Approximate values: calculated results with some random noise added.

The table lists the approximate HSE06 binding energy (positive means attraction) for neutral pair from neutral constituents for the vacancy-In pair (V_Ga–In_Ga) in zinc-blende gallium arsenide (remark: In_Ga–v_Ga can rearrange into a lower defect; v_Ga can rearrange into a lower defect) as 0.2 eV.
Using approximate r2SCAN+rVV10 with HSE06 band edges, we find that the conduction band discontinuity ΔE_c (positive if higher in RbYS₂) for R-3m RbYS2(11-20) on I4/mmm Sr2ZnN2(001) is 0.1 eV.
According to approximate r²SCAN, the binding energy (positive means attraction) for C_O⁺² + Ge_Al⁺¹ -> (C_O–Ge_Al)⁺³ for C on O's site next to Ge on Al's site in α-Al2O3 (R-3c) (remark: C_O–Ge_Al(+3) has rearranged away from the named sites) equals 0.14 eV.
In this work, the migration barrier in all three dimensions for Ru interstitial migration in gallium arsenide (F4̄3m, zinc-blende, +2 charge state) (remark: At the highest saddle the closed shell isn't the lowest electronic state; If the spin changes on the way, to 2 unpaired electrons, the barrier in r2SCAN in the smaller cell could be as low as 1.29 eV; If the spin changes on the way, to 4 unpaired electrons, the barrier in r2SCAN in the smaller cell could be as low as 1.36 eV) at the approximate r²SCAN level is about 1.66 eV.
The entry for the vacancy-B pair (V_Si–B_Si) in zinc-blende Si₀.₅Ge₀.₅ (compositionally ordered alloy) (remark: B_Si–v_Si can rearrange into a lower defect; B_Si(-1) can rearrange into a lower defect) records the approximate HSE06 binding energy (positive means attraction) for neutral pair from neutral constituents as about 0.74 eV.
For As for Si in plane 2 (site 3, with 1 Ti, 3 Ge and 1 Si as neighbours) at a contact of amorphous Ti0.33(Si,Ge)0.67 on Si0.5Ge0.5, sample 4, we find the approximate HSE06 + SOC dopant segregation energy referenced to the bulk to be about -0.57 eV.
With approximate HSE06, the binding energy (positive means attraction) for Fermi level at the host's own trapped hole's level for the W-Ba pair (W_Hf–Ba_Hf) in baddeleyite-type hafnium oxide (remark: the host may rearrange around Ba_Hf–W_Hf(+3); the host may rearrange around Ba_Hf(+1); a lower state of Ba_Hf(+1) may be missing) is -1.10 eV.
